Predictions of a model fitted to DFT for known or invented materials:

ML-r2SCAN with HSE06 band edges predicts that a Fe atom occupying a Ce lattice site in Hf₃CeO₈ (space group P1̄) (remark: further charges may be stable) has a transition level above valence band (0/-1) of 1.43 eV.
ML-DD-RSH-CAM predicts that N on Se's site in Np2Se5 (space group Pbcn) (remark: further charges may be stable) has a transition level above valence band (0/-1) of 0.21 eV.
ML-DD-RSH-CAM predicts that O on F's site in LaOF (space group R-3m) (remark: further charges may be stable) has a transition level above valence band (0/-1) of 2.13 eV.
ML-r2SCAN with HSE06 band edges predicts that a Nb atom occupying a Sn lattice site in stannite SnBeCu₂S₄ (remark: further charges may be stable) has a transition level above valence band (0/-1) of 1.09 eV.
ML-r2SCAN with HSE06 band edges gives a Cd-on-Ge antisite defect in Cd₂Ge₂AsN₃ (space group C2) (remark: further charges may be stable) a transition level above valence band (0/-1) of 0.44 eV.
ML-DD-RSH-CAM gives S vacancy in WS2 (space group P63/mmc) (remark: further charges may be stable) a transition level above valence band (0/-1) of 1.18 eV.
ML-r2SCAN with HSE06 band edges gives a vanadium atom occupying a Sc lattice site in ScNaO₂ (space group R3̄m) (remark: further charges may be stable) a transition level above valence band (0/-1) of 4.40 eV.
ML-r2SCAN with HSE06 band edges predicts that a H-on-Cs antisite defect in Ca₂Sr₂Ba₂CsH₅S₄ (space group I4/mmm) (remark: further charges may be stable) has a transition level above valence band (0/-1) of 2.18 eV.
ML-DD-RSH-CAM gives a F monovacancy in NH₄AlF₄ (space group P4₂/mbc) (remark: further charges may be stable) a transition level above valence band (0/-1) of 9.29 eV.
ML-r2SCAN with HSE06 band edges gives Po on F's site in ErMoO4F (space group P21/c) (remark: further charges may be stable; 4f levels left out) a transition level above valence band (0/-1) of 3.77 eV.
ML-r2SCAN with HSE06 band edges gives a Pt atom occupying a Zn lattice site in AlGaZn₃Se₆ (space group R3) (remark: further charges may be stable) a transition level above valence band (0/-1) of 1.59 eV.
ML-HSE06 gives a S-on-Au antisite defect in Au₂MgS₂ (space group P1̄) (remark: further charges may be stable) a transition level above valence band (0/-1) of 0.74 eV.
ML-DD-RSH-CAM predicts that a Br atom occupying an O lattice site in MgAg₂GeO₄ (space group I4̄) (remark: further charges may be stable) has a transition level above valence band (0/-1) of 3.39 eV.
ML-r2SCAN with HSE06 band edges predicts that a Se atom occupying an As lattice site in BiIr₂Ti₂As (space group Pm) (remark: further charges may be stable) has a transition level above valence band (0/-1) of 1.25 eV.
ML-r2SCAN+rVV10 with HSE06 band edges predicts that Zn on Ga's site in BaGaAlTe4 (space group P4/nbm) (remark: further charges may be stable) has a transition level above valence band (0/-1) of 0.20 eV.
ML-r2SCAN with HSE06 band edges predicts that a vanadium atom occupying a Zr lattice site in Ba₇ZrB₆O₁₈ (space group R3̄) (remark: further charges may be stable) has a transition level above valence band (0/-1) of 2.78 eV.